ML estimates for real and hypothetical materials (not calculations):

Pt3Mo gate on ZrO2; ML-DFT (r2SCAN) (remark: a learned potential made the glass); work of separation W_sep without relaxation: 2.08 J m⁻²
Hf3Mo gate on HfO2; ML-DFT (r2SCAN) (remark: a learned potential made the glass); work of separation W_sep without relaxation: 3.74 J m⁻²
crystalline MoPd gate on ZrO2; ML-DFT (r2SCAN) (remark: a learned potential made the glass); work of separation W_sep without relaxation: 2.40 J m⁻²
Ba3Ca gate on Al2O3, with 7 interfacial O atoms per nm²; ML-DFT (r2SCAN) (remark: a learned potential made the glass); work of separation W_sep without relaxation: 2.40 J m⁻²
NiZr gate on Al2O3, with 4.5 interfacial O atoms per nm²; ML-DFT (r2SCAN) (remark: a learned potential made the glass); work of separation W_sep without relaxation: 3.07 J m⁻²
crystalline Ru3Sc gate on HfO2; ML-DFT (r2SCAN) (remark: a learned potential made the glass); work of separation W_sep without relaxation: 3.62 J m⁻²
crystalline Fe gate on HfO2, with 7 interfacial O atoms per nm²; ML-DFT (r2SCAN) (remark: a learned potential made the glass); work of separation W_sep without relaxation: 2.47 J m⁻²
Hf3Cr gate on SiO2; ML-DFT (r2SCAN) (remark: a learned potential made the glass); work of separation W_sep without relaxation: 3.20 J m⁻²
Pt3Cd gate on HfO2; ML-DFT (r2SCAN) (remark: a learned potential made the glass); work of separation W_sep without relaxation: 1.38 J m⁻²
Sc3Mo gate on ZrO2; ML-DFT (r2SCAN) (remark: a learned potential made the glass); work of separation W_sep without relaxation: 4.60 J m⁻²
W3Pb gate on HfO2; ML-DFT (r2SCAN) (remark: a learned potential made the glass); work of separation W_sep without relaxation: 0.52 J m⁻²
Mg3W on amorphous ZrO2; ML-DFT (r2SCAN) (remark: a learned potential made the glass); work of separation W_sep without relaxation: 2.07 J m⁻²
ZnCo gate on SiO2; ML-DFT (r2SCAN) (remark: a learned potential made the glass); work of separation W_sep without relaxation: 0.24 J m⁻²
MoPt gate on HfSiO4, with 2 interfacial O atoms per nm²; ML-DFT (r2SCAN) (remark: a learned potential made the glass); work of separation W_sep without relaxation: 1.52 J m⁻²
crystalline In3Zn gate on Al2O3, with 7 interfacial O atoms per nm²; ML-DFT (r2SCAN) (remark: a learned potential made the glass); work of separation W_sep without relaxation: 2.63 J m⁻²
Ru3Cu on amorphous ZrO2 with 4.5 O/nm² between them; ML-DFT (r2SCAN) (remark: a learned potential made the glass); work of separation W_sep without relaxation: 2.34 J m⁻²
crystalline HfTa on amorphous HfO2; ML-DFT (r2SCAN) (remark: a learned potential made the glass); work of separation W_sep without relaxation: 3.74 J m⁻²
Fe3Bi on amorphous HfO2; ML-DFT (r2SCAN) (remark: a learned potential made the glass); work of separation W_sep without relaxation: 0.24 J m⁻²
crystalline RuTc gate on HfO2, with 2 interfacial O atoms per nm²; ML-DFT (r2SCAN) (remark: a learned potential made the glass); work of separation W_sep without relaxation: 1.98 J m⁻²
crystalline Ir gate on HfSiO4; ML-DFT (r2SCAN) (remark: a learned potential made the glass); work of separation W_sep without relaxation: 0.74 J m⁻²
Pt3Co gate on HfO2, with 4.5 interfacial O atoms per nm²; ML-DFT (r2SCAN) (remark: a learned potential made the glass); work of separation W_sep without relaxation: 2.25 J m⁻²
Cd3Cu gate on Al2O3; ML-DFT (r2SCAN) (remark: a learned potential made the glass); work of separation W_sep without relaxation: 0.51 J m⁻²
crystalline SrPt gate on Al2O3, with 7 interfacial O atoms per nm²; ML-DFT (r2SCAN) (remark: a learned potential made the glass); work of separation W_sep without relaxation: 2.44 J m⁻²
Ca3Ag gate on HfSiO4; ML-DFT (r2SCAN) (remark: a learned potential made the glass); work of separation W_sep without relaxation: 2.56 J m⁻²
Ta3Ba gate on Al2O3; ML-DFT (r2SCAN) (remark: a learned potential made the glass); work of separation W_sep without relaxation: 1.88 J m⁻²
Hf3La gate on SiO2; ML-DFT (r2SCAN) (remark: a learned potential made the glass); work of separation W_sep without relaxation: 2.49 J m⁻²
crystalline HfSbN2 on amorphous Al2O3 with 4.5 O/nm² between them; ML-DFT (r2SCAN) (remark: a learned potential made the glass); work of separation W_sep without relaxation: 3.42 J m⁻²
crystalline Ir3Ni gate on ZrO2, with 7 interfacial O atoms per nm²; ML-DFT (r2SCAN) (remark: a learned potential made the glass); work of separation W_sep without relaxation: 1.75 J m⁻²
AlBe gate on Al2O3, with 7 interfacial O atoms per nm²; ML-DFT (r2SCAN) (remark: a learned potential made the glass); work of separation W_sep without relaxation: 2.95 J m⁻²
OsBe gate on Al2O3; ML-DFT (r2SCAN) (remark: a learned potential made the glass); work of separation W_sep without relaxation: 2.64 J m⁻²
crystalline W3VN4 on amorphous Al2O3; ML-DFT (r2SCAN) (remark: a learned potential made the glass); work of separation W_sep without relaxation: 1.19 J m⁻²
crystalline V3HfN4 gate on Al2O3, with 2 interfacial O atoms per nm²; ML-DFT (r2SCAN) (remark: a learned potential made the glass); work of separation W_sep without relaxation: 2.53 J m⁻²